Surrogate-model predictions

Crystal & Symmetry & Case & Functional & Result \\
\hline
La2O3 & - & Cd_La bound to a nearest-neighbour La vacancy with charge -3, hexagonal & estimated HSE06 & activation energy for migration 1.64 eV \\
LiTaO3 & R3c & Ca interstitial in the +2 charge state, rhombohedral & ML-predicted HSE06 & migration barrier 2.04 eV \\
Si2N2O & Cmc21 & nearest-neighbour pair of Sr substituting for Si and a vacancy left by a missing Si atom & ML-estimated HSE06 & binding energy (positive if they attract) (Sr_Si(-2) + v_Si(0) → Sr_Si–v_Si(-2)) 2.53 eV \\
AlN & P63mc & C migration by the interstitial mechanism, wurtzite, charge 0 & ML-r2SCAN & activation energy for migration 1.84 eV \\